A fitted model's guesses (not calculations):

| Formula | Space group | System | Theory | Remark | Result |
|---|---|---|---|---|---|
| Ti6Si2S | No. 189 | - | ML-r²SCAN | - | room-temperature resistivity 39.6 μΩ·cm |
| a-Sr–Nb–O (30.4 at.% Sr, 11.2 at.% Nb and 58.4 at.% O) | - | - | ML-r2SCAN with HSE06's shift | a learned potential made the glass; this method failed a lab check | predicted Tauc optical gap 4.56 eV |
| a-Hf–Na–W–O (24.8 at.% Hf, 10.1 at.% Na, 2.6 at.% W and 62.5 at.% O) | - | - | ML-r2SCAN with HSE06's shift | a learned potential made the glass; this method failed a lab check | predicted Tauc optical gap 4.59 eV |
| Mn2TiSi2 | No. 139 | (001) slab | ML-RPBE | - | E_ads of OH (RPBE) -0.87 eV |
| a-Hf–Sr–Y–O (24.5 at.% Hf, 7.3 at.% Sr, 4.8 at.% Y and 63.4 at.% O) | - | - | ML-r2SCAN with HSE06's shift | a learned potential made the glass; this method failed a lab check | predicted Tauc optical gap 5.52 eV |
| amorphous CoBi alloy (atomic ratio Co:Bi = 74:26) | - | - | ML-r²SCAN | a learned potential made the glass | mass density 9.71 g/cm³ |
| InBi4AsSe2 | No. 111 | neutral Bi-site vacancy (V_Bi), Bi-rich limit | ML-r2SCAN+rVV10 | - | defect formation enthalpy ΔHf 0.21 eV |
| SrMg | No. 221 | (110) slab | ML-r²SCAN | - | vacuum work function 2.84 eV |
| ScUCS | No. 164 | - | ML-r²SCAN | - | ΔEf -1.30 eV atom⁻¹ |
| Lu3NbO7 | C2221 | - | ML-r²SCAN | without LO-TO splitting | highest-frequency Γ mode without LO–TO splitting 883 cm-1 |
| Hg8Mg3WTe8S4 | No. 8 | - | ML-r²SCAN | - | ΔEf -0.38 eV atom⁻¹ |
| C6H6Li2O6 | No. 12 | (10-2) slab, from the bulk band edges | ML-r²SCAN | - | E_vac − E_VBM 6.11 eV |
| Ba2Sr6Ti5Re3O24 | No. 35 | (010) slab | ML-RPBE | - | N adsorption energy (RPBE) 0.64 eV |
| Nd6NpO12 | No. 148 | substitutional Ni impurity at the O site (Ni_O) | ML-HSE | further charges may be stable; 4f levels left out | (0/+) CTL above the VBM 2.62 eV |
| In3Ir on amorphous ZrO2 | - | - | ML-r²SCAN | a learned potential made the glass | work of separation W_sep without relaxation 0.52 J m-2 |
| Be6CuRh | No. 69 | (110) slab | ML-r²SCAN | - | vacuum work function 4.68 eV |
| PbHf0.5Ge0.5O3/KTa0.5Nb0.5O3 heterostructure, (001) orientation, at the in-plane lattice constant of NaNbO3 | - | - | an ML model of a dielectric-dependent hybrid + spin-orbit coupling | this method failed a lab check | conduction band discontinuity ΔEc (positive if higher in KTa0.5Nb0.5O3) -0.74 eV |
| amorphous Si97P3 oxynitride with 59% N | - | - | ML-r2SCAN+rVV10 | a learned potential made the glass | mass density 2.81 g/cm³ |
| Ge3SeS2 | No. 11 | (100) slab, from the bulk band edges | ML-r2SCAN+rVV10 | - | E_vac − E_VBM 4.71 eV |
| cubic NiMnSb (110)/perovskite GdScO3 (001) contact | - | - | ML-r2SCAN+rVV10 with HSE06 band edges | this method failed a lab check; 4f levels left out | φBn 3.27 eV |
| Na2(OH)Cl | No. 62 | Cl-site vacancy (V_Cl) | ML-DD-RSH-CAM | further charges may be stable | (−/0) CTL above the VBM 7.46 eV |
| lithium thioethoxide | No. 14 | C-site vacancy (V_C) | ML-r2SCAN with HSE06 band edges | further charges may be stable | (−/0) CTL above the VBM 3.66 eV |
| amorphous Cu62Zn38 oxide | - | - | ML-r²SCAN | a learned potential made the glass | zero-frequency dielectric constant 13.3 |
| ZnSe (001)–YPt3 interface | - | - | ML-r2SCAN with HSE06 band edges | this method failed a lab check | φBn 0.88 eV |